Machine-learning estimates, not calculations

wurtzite AlN, nearest-neighbor pair of substitutional W on the Al sublattice and Ca replacing an Al atom; ML-predicted HSE06; complex binding energy for total charge -1: 0.22 eV
α-Al2O3 (R-3c), Cl_O-C_i complex; ML-predicted HSE06; neutral binding energy: 3.85 eV
m-HfO2, substitutional Si on the Hf site with C at an interstitial site as its nearest neighbour; surrogate HSE06; stabilization energy of the pair in Si_Hf(0) + C_i(+4) → Si_Hf–C_i(+4): 2.3 eV
anatase (TiO2), complex of a Cu_i interstitial and an extra, interstitial K atom; estimated HSE06; binding energy (Fermi level at the host's own trapped hole's level): -0.19 eV
hafnon (HfSiO4), B in place of one Si atom paired with C on the O site; surrogate HSE06 (remark: shallow levels aren't counted); transition level above valence band (+3/+1): 3.21 eV
wurtzite GaN, Mn on Ga's site next to Na on Ga's site; estimated HSE06; complex binding energy for total charge 0: 1.56 eV
4H-SiC (P63mc), As on Si's site next to interstitial vanadium (V, which isn't a vacancy); ML-HSE (remark: shallow levels aren't counted); charge-state transition level (+/2+) referenced to the VBM: 1.73 eV
ZB GaAs, nearest-neighbor pair of a Mn interstitial and Si replacing an As atom; ML-estimated HSE06; binding energy (positive if they attract) (Si_As(-1) + Mn_i(+2) → Si_As–Mn_i(+1)): 0.93 eV
alpha-quartz SiO2 (P3221), Ga-on-Si substitution paired with As on the O sublattice at nearest-neighbour distance; ML-predicted HSE06; Fermi-level-dependent binding energy at the conduction band's bottom: -0.81 eV
InGaZnO4 (P2/m), Ba on the Zn sublattice and Ti occupying one In site side by side, an ordered alloy; ML-predicted HSE06; energy lowering upon pairing, Ba_Zn(0) + Ti_In(+1) → Ba_Zn–Ti_In(+1): 0.25 eV
silicon, interstitial Cr next to interstitial Ni; ML-estimated HSE06 (remark: shallow levels aren't counted); ε(+1/0) referenced to the valence band edge: 1.06 eV
Hf0.5Zr0.5O2 in hafnia's polar orthorhombic form, with Hf and Zr in alternate (001) planes, As on Hf's site next to W on Zr's site; ML-estimated HSE06 (remark: shallow levels aren't counted); E(-4/-5) − E_VBM: 5.31 eV